The numbers that follow are not calculations or measurements: all are machine-learned estimates of what the specified method would give. Some random noise has been added.

In this work, the complex binding energy (energy released on pairing) for neutral defects for the Re–Ru complex (Re_Si–Ru_Si) in zinc blende SiGe (an ordered alloy) at the ML-predicted hybrid DFT (HSE06) level is about 0.5 eV.
For the (B_i + Fe_i) complex in zinc-blende SiGe (alloy with ordered site occupancy), ML-predicted hybrid DFT (HSE06) gives the binding energy Eb (energy cost of separating the pair) for neutral defects as about 2.5 eV.
For the vacancy-centred SbAsV cluster in diamond-cubic Ge (Fd-3m), we find the ML-predicted hybrid DFT (HSE06) total binding energy (fully separated minus clustered, neutral charge states throughout) to be 3.09 eV.
For a system consisting of Ag on Si's site next to Y on Si's site in diamond cubic Si (Fd-3m), the ML-predicted hybrid DFT (HSE06) binding energy of the complex (energy cost of separating the pair) for neutral pair from neutral constituents is about 1.9 eV.
Result for a vacant site bordered by four C in substitutional positions in diamond-cubic germanium after capturing one Hf atom in an interstitial position (remark: all defects neutral), ML-predicted hybrid DFT (HSE06) level, binding energy of the added interstitial: 6.66 eV.
The ML-predicted hybrid DFT (HSE06) prediction for the binding energy for neutral defects (energy cost of separating the pair) of the H-Pt pair (H_Si–Pt_Ge) in zinc-blende SiGe (chemically ordered alloy) is 1.62 eV.
Applied to a substitutional manganese impurity neighboring a substitutional indium impurity in Si, ML-predicted hybrid DFT (HSE06) gives the binding energy Eb (neutral pair from neutral constituents, positive means attraction) as 0.70 eV.
ML-predicted hybrid DFT (HSE06) | Y on Ge's site next to Zr on Si's site in zinc-blende SiGe (F-43m, an ordered alloy) | E$_{bind}$ (neutral pair from neutral constituents, isolated defects minus complex) | 2.76 eV
[ML-predicted hybrid DFT (HSE06)] The total association energy (energy released when the vacancy and all dopants come together, all species neutral) for a complex of one vacancy and three Si and one C on adjoining lattice sites in Ge is -0.6 eV.
At the ML-predicted hybrid DFT (HSE06) level, the overall cluster binding energy (all species neutral, positive when more stable than the fully separated parts) for a monovacancy with one Se and three Te substituted in its first shell in diamond-cubic Ge is 8.8 eV.
In the ML-predicted hybrid DFT (HSE06) description of the P3SeV complex in germanium (remark: all defects neutral), the cumulative binding energy is 6.4 eV.
Note that the ML-predicted hybrid DFT (HSE06) binding energy (isolated defects minus complex) for neutral defects for the Y(Si)–Ru(Si) complex in Si-I is about 2.3 eV.
For reference, the ML-predicted hybrid DFT (HSE06) interstitial trapping energy (energy before capture minus energy after, neutral charge states throughout) for the complex formed when an extra Cr atom between lattice sites joins the vacancy-centred Zn2V cluster in diamond cubic Si (Fd-3m) is 2.0 eV.
The ML-predicted hybrid DFT (HSE06) data give the incremental interstitial binding energy for the defect in Si made by adding a single H interstitial to the vacancy-dopant cluster Mg4V (remark: all defects neutral) as about 2.64 eV.
The ML-predicted hybrid DFT (HSE06) data give the Eb (neutral defects, energy cost of separating the pair) for Fe on Ge's site next to O on Ge's site in diamond-cubic Ge (Fd-3m) as 2.0 eV.
The ML-predicted hybrid DFT (HSE06) number for the E<sub>b</sub> (isolated defects minus complex) for neutral defects of gallium at a substitutional site complexed with indium at a substitutional site in Si (silicon) is 0.13 eV.
For the total binding energy (fully separated minus clustered, neutral charge states throughout) for a dopant-vacancy complex of composition InP3V in α-germanium, the ML-predicted hybrid DFT (HSE06) value is about 4.76 eV.
